Source of all values: a machine-learned model estimating the named method's output, not calculations or measurements. Some random noise has been added.

With surrogate r2SCAN, the interfacial work of separation (both surfaces relaxed, impurity retained by the one that binds it more strongly) for Ba (110)/LaB6 (111) (calcium hexaboride structure) with 0.62 ML of F between film and substrate (remark: not checked against measurements) is 0.98 J m⁻².
Estimated relaxed separation work for an interface holding 2.4 atoms of H per square nanometre between Ca (001) and ScB2 (10-11) (aluminium diboride structure) (remark: this method has passed no lab check, and failed one on pairs that react) (surrogate r2SCAN+rVV10): 1.63 J m⁻².
For an interface holding Si at an areal density of 2.3 nm^-2 between Nb (110) and TiN (110) (rock salt structure) (remark: not checked against measurements), the relaxed work of separation (cost per unit area of detaching the film, with the impurity on the more favourable face) at the surrogate r2SCAN level of theory is 3.45 J m⁻².
Surrogate r2SCAN+rVV10 | the interface between Au (111) and BaSO4 (100) (baryte structure) containing 7.8 atoms/nm² of Al (remark: this method failed a lab check: a work of adhesion's change between two substrates) | relaxed adhesion energy (work per area to split the interface, minimized over which surface keeps the impurity) | 0.8 J m⁻²
Question: For the Zn (0001)/AlF3 (01-12) (rhombohedral trifluoride structure) junction incorporating C at an areal density of 4.2 nm^-2 (remark: this method failed a lab check: a work of adhesion's change between two substrates), what is the relaxed interfacial work of separation in surrogate r2SCAN+rVV10? Answer: 0.5 J m⁻².
We consider an overlayer of RuAl (110) on W-terminated WC (0001) (tungsten carbide structure) with 1.3e15 atoms/cm² of Cl at the buried interface (remark: not checked against measurements), for which the surrogate r2SCAN interfacial work of separation is 1.21 J m⁻².
